A fitted model's guesses.

When the (100) surface of CuCrHfS4 (space group P2) is calculated with ML-r²SCAN+rVV10, the ionization energy is 5.5 eV.
When the (130) surface of Sr3C4Te (space group Immm) is calculated with ML-r²SCAN, the ionization energy is 4.1 eV.
When a (010)-oriented surface of monoclinic CaYF$_{4}$ (space group Cm) is calculated with ML-r²SCAN, the ionization energy is 2.9 eV.
When a (100)-oriented surface of monoclinic Si$_{2}$Te$_{3}$ (space group C2) is calculated with ML-r²SCAN, the ionization energy is 5.4 eV.